RhSnS (#14), interstitial hydrogen (H_i) by ML-r²SCAN with HSE06 band edges (remark: further charges may be stable) -> transition level ε(+1/0) measured from the VBM 0.5 eV
ordered Mg0.125Zn0.875O (#8), interstitial hydrogen (H_i) by ML-r²SCAN with HSE06 band edges (remark: further charges may be stable) -> transition level ε(+1/0) measured from the VBM 2.8 eV
Hg2ZnS3 (#36), silver substituting for mercury (Ag_Hg) by ML-r²SCAN with HSE06 band edges (remark: further charges may be stable) -> transition level ε(+1/0) measured from the VBM 0.1 eV
C4H10ClNO3 (P21), substitutional Er on the H site by ML-HSE06 hybrid DFT (remark: further charges may be stable; 4f levels left out) -> transition level ε(+1/0) measured from the VBM 3.8 eV
Y3IrO6 (#148), zirconium substituting for yttrium (Zr_Y) by ML-DD-RSH-CAM (remark: further charges may be stable) -> transition level ε(+1/0) measured from the VBM 3.0 eV
MgAgP (#216), phosphorus self-interstitial (P_i) by ML-HSE06 hybrid DFT (remark: further charges may be stable) -> transition level ε(+1/0) measured from the VBM 0.4 eV
Ca3SnO (#221), vacant oxygen site (Va_O) by ML-DD-RSH-CAM (remark: further charges may be stable) -> transition level ε(+1/0) measured from the VBM 0.1 eV
ordered Cd0.25Zn0.75Te (#115), antisite tellurium on the cadmium sublattice (Te_Cd) by ML-HSE06 hybrid DFT (remark: further charges may be stable) -> transition level ε(+1/0) measured from the VBM 0.4 eV